{"compound": "PtMg₄(110) surface", "space_group": "I4/m", "method": "ML-DFT-r2SCAN", "work function Φ [eV]": 3.3}
{"compound": "melt-quenched amorphous Sb₃₂Te₂₇Se₂₄Ge₁₇", "method": "ML-r2SCAN+rVV10", "remark": "a learned potential made the glass", "modulus of elasticity [GPa]": 23}
{"compound": "Pr₂O₂S(011̄1) on an Al(100) substrate", "method": "ML-r2SCAN+rVV10", "remark": "this method failed a lab check", "interfacial work of separation [J/m2]": 1.0}
{"compound": "La₄GeP₂Se", "space_group": "P2/m", "method": "ML-r2SCAN+rVV10", "predicted bandgap [eV]": 0.0}
{"compound": "KScSe₂", "space_group": "P3̄m1", "method": "ML-DFT-r2SCAN", "optical dielectric constant calculated with r2SCAN": 5.8}
{"compound": "a-Fe₆₆B₁₅P₁₁Zn₈", "method": "ML-DFT-r2SCAN", "remark": "a learned potential made the glass", "E_form [eV/atom]": 0.0}
{"compound": "Fd-3m LaPt2(110) on P41212 SiO2(100)", "method": "ML-r2SCAN+rVV10 with HSE06 band edges", "remark": "this method failed a lab check", "Schottky barrier Φn [eV]": 2.7}
{"compound": "GaAs₀.₉₃₇₅Sb₀.₀₆₂₅/GaAs₀.₈₇₅P₀.₁₂₅ (substrate: GaAs(001))", "method": "ML-HSE06 + spin-orbit coupling", "remark": "this method failed a lab check", "VBM of GaAs₀.₉₃₇₅Sb₀.₀₆₂₅ relative to GaAs₀.₈₇₅P₀.₁₂₅ [eV]": 0.2}